Machine-learning estimates for real and hypothetical materials (not first-principles results).

## (100) cubic ZrTiCo$_{4}$ surface in No. 216
ML-DFT (r2SCAN) results
mean in-plane tensile surface stress: 1.97 N/m

## amorphous Se54Ge25Ti15Nb6 oxide
ML-r²SCAN with HSE06's shift results
remark: a learned potential made the glass; this method failed a lab check
refractive index at a wavelength of 633 nm: 1.914